{"compound": "amorphous Si₄₁Te₂₈Se₃₁", "method": "an ML model of a learned potential", "mass density (ρ) [g/cm³]": 3.57}
{"compound": "amorphous Al35Sc33Sb32 oxide", "method": "an ML model of a learned potential", "mass density (ρ) [g/cm³]": 3.96}
{"compound": "amorphous 60.1SiO₂–21.7Al₂O₃–18.2Ta₂O₅ (mol%)", "method": "an ML model of a learned potential", "mass density (ρ) [g/cm³]": 3.69}
{"compound": "amorphous 69.3MgO–19La₂O₃–11.8Y₂O₃ (mol%)", "method": "an ML model of a learned potential", "mass density (ρ) [g/cm³]": 4.60}
{"compound": "amorphous 76.1SiO₂–15.2SrO–5.4Y₂O₃–3.3Sc₂O₃ (mol%)", "method": "an ML model of a learned potential", "mass density (ρ) [g/cm³]": 2.93}
{"compound": "amorphous 68.6TiO₂–18.3La₂O₃–13SiO₂ (mol%)", "method": "an ML model of a learned potential", "mass density (ρ) [g/cm³]": 4.88}
{"compound": "amorphous Si₀.₅₅Sc₀.₂₅La₀.₂O₁.₀₂₁N₀.₅₀₃", "method": "an ML model of a learned potential", "mass density (ρ) [g/cm³]": 3.88}
{"compound": "amorphous Mg53Sr33Si14 oxide", "method": "an ML model of a learned potential", "mass density (ρ) [g/cm³]": 3.54}
{"compound": "amorphous Ge₃₆Se₁₉Te₄₅", "method": "an ML model of a learned potential", "mass density (ρ) [g/cm³]": 5.00}
{"compound": "amorphous Si66Sc22Y12 oxynitride with 36% N", "method": "an ML model of a learned potential", "mass density (ρ) [g/cm³]": 3.24}
{"compound": "amorphous As₃₄Sb₆Se₄₉Te₁₁", "method": "an ML model of a learned potential", "mass density (ρ) [g/cm³]": 4.58}
{"compound": "amorphous Sn35Y18Te39S8", "method": "an ML model of a learned potential", "mass density (ρ) [g/cm³]": 5.39}
{"compound": "amorphous 87SiO₂-13TiO₂ (mol%)", "method": "an ML model of a learned potential", "mass density (ρ) [g/cm³]": 2.26}
{"compound": "amorphous Ge₁₈Si₂₁Te₆₁", "method": "an ML model of a learned potential", "mass density (ρ) [g/cm³]": 4.62}
{"compound": "amorphous As65Mg35 oxide", "method": "an ML model of a learned potential", "mass density (ρ) [g/cm³]": 3.51}
{"compound": "amorphous Ge₃₄As₃₉Te₂₂Se₅", "method": "an ML model of a learned potential", "mass density (ρ) [g/cm³]": 5.01}
{"compound": "a-Si0.84Ta0.11Al0.05OxNy (N/(N+O) = 0.08)", "method": "an ML model of a learned potential", "mass density (ρ) [g/cm³]": 2.86}
{"compound": "amorphous Si₃₀Ga₁₂S₅₈", "method": "an ML model of a learned potential", "mass density (ρ) [g/cm³]": 2.15}
{"compound": "amorphous As₃₄Sb₁₆Se₅₀", "method": "an ML model of a learned potential", "mass density (ρ) [g/cm³]": 4.62}
{"compound": "amorphous 71SiO₂–14.8Sc₂O₃–14.2Al₂O₃ (mol%)", "method": "an ML model of a learned potential", "mass density (ρ) [g/cm³]": 2.62}
{"compound": "amorphous Si56Mg44 oxide", "method": "an ML model of a learned potential", "mass density (ρ) [g/cm³]": 2.54}
{"compound": "amorphous Ta₀.₉₂Y₀.₀₈O₁.₈₈₂N₀.₃₅₉", "method": "an ML model of a learned potential", "mass density (ρ) [g/cm³]": 6.09}
{"compound": "amorphous As74Al26 oxide", "method": "an ML model of a learned potential", "mass density (ρ) [g/cm³]": 3.30}
{"compound": "amorphous Si93Sc7 oxynitride with 37% N", "method": "an ML model of a learned potential", "mass density (ρ) [g/cm³]": 2.67}